Estimates from a network trained on simulations for possibly hypothetical materials.

Formula  Symmetry  Method  Second-order elastic constant C$_{11}$ [GPa]
AcFeS$_{3}$  Imma  ML-r2SCAN+U  120
Pt7InHf2  I4/mmm  ML-DFT (r2SCAN)  296
Si9H6Se2  P-1  ML-r2SCAN+rVV10  47
CsAcCdTe$_{3}$  Cmcm  ML-r2SCAN+rVV10  44
Y$_{4}$RhAl$_{3}$  Pmm2  ML-DFT (r2SCAN)  91
Y$_{2}$ZrTiN$_{4}$  P2/m  ML-DFT (r2SCAN)  417
KTh$_{2}$(PO$_{4}$)$_{3}$  R$\bar{3}$c  ML-DFT (r2SCAN)  153
Ni2Pd  P4/nmm  ML-DFT (r2SCAN)  322
Eu$_{5}$Sn$_{3}$  I4/mcm  ML-DFT (r2SCAN)  59
Ni$_{3}$In$_{6}$Pb  Pmmn  ML-DFT (r2SCAN)  125
NbPtNi$_{4}$  F$\bar{4}$3m  ML-DFT (r2SCAN)  400
MnPdSi2  Pmc21  ML-DFT (r2SCAN)  243
C21H30MoF6Sb  R3  ML-r2SCAN+rVV10  19
BaSr$_{3}$Si$_{2}$O$_{8}$  P$\bar{1}$  ML-DFT (r2SCAN)  146
SrSnAu$_{4}$  Imm2  ML-DFT (r2SCAN)  107
ZrAuIn  P$\bar{6}$2m  ML-DFT (r2SCAN)  184
Nb$_{4}$GeSnC$_{2}$  P$\bar{6}$m2  ML-DFT (r2SCAN)  266
Zr$_{3}$NiS  Cmcm  ML-DFT (r2SCAN)  208
Er$_{4}$Ga$_{3}$Sn$_{2}$S$_{12}$  P$\bar{1}$  ML-r2SCAN+rVV10  88
Sc$_{4}$Ag$_{2}$CuIn  R$\bar{3}$m  ML-DFT (r2SCAN)  144
MgPd$_{4}$Fe$_{3}$  P4/mmm  ML-DFT (r2SCAN)  228
W2ReRh3  P21/m  ML-DFT (r2SCAN)  577
Ta$_{7}$NbNi$_{8}$N$_{16}$  P2$_{1}$/m  ML-DFT (r2SCAN)  411
FrUAgO4  Pmn21  ML-DFT (r2SCAN)  112
CoP4O12  P1  ML-r2SCAN+U  78
INi$_{2}$  Fd$\bar{3}$m  ML-DFT (r2SCAN)  93
SrBe$_{2}$PdO$_{6}$  R$\bar{3}$  ML-DFT (r2SCAN)  220
PdRhAl  I4mm  ML-DFT (r2SCAN)  264
Ni6Sn5Ge15Pt4  P1  ML-DFT (r2SCAN)  205
WTi$_{5}$N$_{6}$  C2/m  ML-DFT (r2SCAN)  554
La$_{6}$HgGe$_{2}$S$_{14}$  P3  ML-DFT (r2SCAN)  104
Ca$_{3}$Sc$_{6}$Al$_{7}$Pt$_{3}$Rh$_{9}$  P4/nmm  ML-DFT (r2SCAN)  210